Estimated by a model fitted to DFT

* β-Ga2O3, complex of the Ga vacancy and the Nb_Ga substitutional defect at nearest-neighbour separation: estimated HSE06 energy released by the reaction Nb_Ga(+2) + v_Ga(0) → Nb_Ga–v_Ga(+2) 0.82 eV
* monoclinic HfO2, interstitial Be next to interstitial C: ML-HSE06 (remark: shallow levels aren't counted) transition level above valence band (+6/+2) 2.36 eV
* SiC (space group P63mc), Co migration by the interstitial mechanism, 4H, charge 0: ML-HSE06 migration barrier 1.43 eV
* α-Al2O3, Be substituting for Al in the first coordination shell of Ti occupying one Al site: ML-estimated HSE06 (remark: shallow levels aren't counted) 0/-1 level below the conduction band minimum 3.48 eV
* alpha-quartz SiO2, N_O-V_Si pair: estimated HSE06 (remark: shallow levels aren't counted) location of ε(-1/-3) above the valence band edge 5.39 eV
* HfZrO4 (space group Pc), Ag on Zr's site next to Na on Hf's site, an ordered alloy: ML-HSE06 complex binding energy, Ag_Zr(0) + Na_Hf(+1) → Ag_Zr–Na_Hf(+1) 1.01 eV
* wurtzite GaN, Na_Ga-F_i complex: ML-predicted HSE06 (remark: shallow levels aren't counted) ε(-2/-3) − E_V 2.14 eV
* InGaZnO4 (space group P2/m), As on Zn's site next to Ca on Ga's site, an ordered alloy: surrogate HSE06 (remark: shallow levels aren't counted) location of ε(+1/0) above the valence band edge 2.14 eV